Throughout this document, values are a machine-learned model's estimates of what the named functional would produce, not calculations or measurements. Some random noise has been added.

For one Ga atom in place of a host Si atom at the interface between ZrW2 and Si(001) (remark: an idealized interface), ML-predicted r2SCAN gives the segregation energy (final minus initial energy as the dopant leaves the semiconductor interior for the best interface site) as -1.58 eV.
Density functional theory with ML-predicted r2SCAN puts the segregation energy (final minus initial energy as the dopant leaves the semiconductor interior for the best interface site) for the Co interstitial sitting between the amorphous Ta0.6Si0.4O2.3 film and the Si(001) surface (remark: an idealized interface; a learned potential made the glass) at about -0.38 eV.
Within the ML-predicted r2SCAN approximation, the dopant segregation energy for an extra Au atom between lattice sites at an interface site in the CaGe2 (CaSi2 type)/Si(111) stack (remark: an idealized interface) takes the value about -1.3 eV.
The value we adopt for the ML-predicted r2SCAN segregation energy per dopant atom of substitutional As at an interface site in the Er/Si(001) stack (remark: an idealized interface) is -1.48 eV.
For Sn substituting for Si at the RhSi (FeSi type)/SiGe(110) interface (remark: an idealized interface), we find the ML-predicted r2SCAN interface segregation energy (referenced to the dopant inside the semiconductor, negative if the best interface site attracts it) to be -0.39 eV.
Property: segregation energy per dopant atom; system: N at a site normally held by Si placed at the amorphous TiO2-on-Si(001) interface (remark: an idealized interface; a learned potential made the glass); ML-predicted r2SCAN value: -1.5 eV.
The dopant segregation energy (best interface site relative to the semiconductor interior, negative if the interface is preferred) obtained with ML-predicted r2SCAN for Sb on the Ge sublattice at the boundary between Ge(001) and a film of amorphous Zr0.8Sc0.2O1.9 (remark: an idealized interface; a learned potential made the glass) is -0.3 eV.
System: substitutional B on the Si site at the boundary between Si(110) and a film of NiGe (MnP type) (remark: an idealized interface); functional: ML-predicted r2SCAN; bulk-to-interface segregation energy: about -0.82 eV.
For substitutional Te on the Si site at the interface that Si(001) forms with PdGa (remark: an idealized interface), the best-site segregation energy at the ML-predicted r2SCAN level of theory is -1.9 eV.
For the Zn_Ge substitutional defect at the boundary between Ge(111) and a film of TiSi (remark: an idealized interface), the interfacial dopant segregation energy expected from ML-predicted r2SCAN is about -1.0 eV.
In the ML-predicted r2SCAN description of a substitutional B atom at the buried interface of Li-covered Si(001) (remark: an idealized interface), the segregation energy is -1.1 eV.
With ML-predicted r2SCAN, the best-site segregation energy for the Cr interstitial at the Ti5Ge3/Ge(001) interface (remark: an idealized interface) is -3.0 eV.
For the dopant segregation energy (positive if the dopant prefers the semiconductor interior to every interface site) of the NbGe2/Si(110) heterointerface hosting an extra Mn atom between lattice sites (remark: an idealized interface), ML-predicted r2SCAN yields -1.91 eV.
The segregation energy per dopant atom for O at an interstitial site at the interface between Ir2Si and SiGe(001) (remark: an idealized interface), according to ML-predicted r2SCAN, is -0.8 eV.
